# Predictions of a model fitted to DFT for possibly hypothetical materials (not simulated directly)

[ML-r2SCAN] Ba2 La2 Nb2 O12 Ti1 [R-3], (11-20) slab: valence band maximum below the vacuum level = 6.02 eV
[ML-r2SCAN] Al5 La3 Ni1 [P-62m], (21-30) slab: electron work function = 2.98 eV
[ML-HSE06 with spin–orbit coupling] InxAl1−xAs (x = 0.5)/In0.0625Al0.5625Ga0.375As0.75P0.25 interface grown on GaAs(001) (remark: this method failed a lab check): valence band step from In0.0625Al0.5625Ga0.375As0.75P0.25 to In0.5Al0.5As = 0.28 eV
[ML-r2SCAN] Co2NbRu3 [P4/mmm]: modulus of elasticity in shear = 108 GPa
[ML-HSE06 with spin–orbit coupling] InP/In0.6875Ga0.3125As0.5625Sb0.4375 interface grown on InAs(001) (remark: this method failed a lab check): conduction band step from InP to In0.6875Ga0.3125As0.5625Sb0.4375 = -0.19 eV
[ML-r2SCAN+rVV10] H10 N6 O5 P8 [P21]: hole effective mass = 5.1 m0
[ML-r2SCAN] Ba2 Pt15 Sn4 Sr2 Zn15 [R-3m]: estimated band gap = 0.00 eV
[ML-HSE06] K12Sr2UNb3S18 [Pnma]: estimated band gap = 2.41 eV
[ML-r2SCAN+rVV10] amorphous 58Sc2O3-36Y2O3-6Al2O3 (mol%) (remark: a learned potential made the glass): formation energy per atom = -3.77 eV atom⁻¹
[ML-r2SCAN with HSE06 band edges] Gd3Si5/GaN(0001) contact (remark: this method failed a lab check; 4f levels left out): E_c − E_F at the interface = 0.60 eV
[ML-r2SCAN] Dy6 Ir1 O1 Pr4 Se8 [R-3m] (remark: 4f levels left out): estimated band gap = 0.00 eV
[ML-r2SCAN, quasi-harmonic to first order] Ti3As [P42/n]: r2SCAN-calculated average linear thermal expansivity at T = 300 K = 9.0 ppm/K
[ML-r2SCAN] Ni5 P3 Si2 [Pbca], (0 1 0) slab: electron work function = 5.01 eV
[ML-r2SCAN] bcc Zn, Bi in dilute solid solution: heat of solution ΔH_sol from the pure element = 1.48 eV
[ML-r2SCAN with HSE06's shift] amorphous Si0.78B0.14Bi0.08O1.282N0.405 (remark: a learned potential made the glass; this method failed a lab check): estimated E_g (Tauc) = 4.55 eV
[an ML model of a learned potential] amorphous La52Si46Ti2 oxide: dens. = 4.67 g cm⁻³